# Output of a DFT surrogate (not calculations)

With ML-DFT-HSE06, we obtain for hexagonal BaMg2N2 (#194) a predicted bandgap energy of 1.98 eV. With ML-DD-r2SCANH with spin-orbit coupling, we obtain for Mg2TeS (R3m) a predicted bandgap energy of 2.95 eV. Calculations on monoclinic Y2In2SnGeS8 (#4) with ML-DFT-HSE06 yield a predicted bandgap energy of 1.68 eV. With ML-DFT-HSE06, we obtain for orthorhombic TlAuS (#64) a predicted bandgap energy of 0.81 eV. Calculations on rhombohedral Gd3BiO6 (#166) with ML-DFT-HSE06 yield a predicted bandgap energy of 3.30 eV. Calculations on Na5US5 (C2/m) with an ML model of an optimally tuned hybrid with spin-orbit coupling yield a predicted bandgap energy of 3.14 eV. Calculations on tetragonal ErPdTe2 (#123) with ML-DFT-HSE06 (remark: 4f levels left out) yield a predicted bandgap energy of 0.00 eV. With ML-HSEsol, we obtain for Bi2(SiO3)3 (P21/c) a predicted bandgap energy of 5.14 eV. With ML-DFT-HSE06, we obtain for triclinic P12H12N2 (#2) a predicted bandgap energy of 3.10 eV. With ML-GW (G₀W₀@HSE06), we obtain for La5Ga6Sn4As10 (P212121) a predicted bandgap energy of 0.59 eV. With ML-DFT-HSE06, we obtain for monoclinic CsAg2InCl6 (#12) a predicted bandgap energy of 3.70 eV. With ML-DFT-HSE06, we obtain for monoclinic ordered GeTe0.5S0.5 (#4) a predicted bandgap energy of 1.06 eV.